{"formula": "SnNaF5", "sg": "No. 15", "xc": "ML-HSE06", "predicted smallest direct band-gap energy Eg,dir [eV]": 7.05}